# Machine-learning estimates for known or invented materials

According to ML-DFT (r2SCAN), Ag2BS3 in Cmc2_1, #36 has a Debye characteristic temperature of 218 K.
At the ML-DFT (r2SCAN) level, HfTi2NiIr2Zn3 in P2_1/m, #11 shows a Debye characteristic temperature of 295 K.
According to ML-r2SCAN+rVV10, Nb2VTe4Pd7Se6 in Pccm has a Debye characteristic temperature of 186 K.
At the ML-DFT (r2SCAN) level, Mn7Se8 in Fm-3m shows a Debye characteristic temperature of 269 K.
According to ML-DFT (r2SCAN), Hf8Mg3Cd6N6 in P4/mmm, #123 has a Debye characteristic temperature of 350 K.
At the ML-DFT (r2SCAN) level, CaZr(AsO4)2 in C2/m shows a Debye characteristic temperature of 432 K.
At the ML-DFT (r2SCAN) level, NbFeSi2 in P4/nmm, #129 shows a Debye characteristic temperature of 601 K.
According to ML-DFT (r2SCAN), NdNi12B6 in R-3m, #166 has a Debye characteristic temperature of 565 K.
At the ML-DFT (r2SCAN) level, LaZrSc2PdPt in P1 shows a Debye characteristic temperature of 221 K.
According to ML-DFT (r2SCAN), La3Au2Ge2 in C2/m has a Debye characteristic temperature of 199 K.
At the ML-r2SCAN+rVV10 level, CaMgBr4 in P-1, #2 shows a Debye characteristic temperature of 173 K.
According to ML-r2SCAN+rVV10, Ca3Ge2N2 in P2_12_12_1, #19 has a Debye characteristic temperature of 416 K.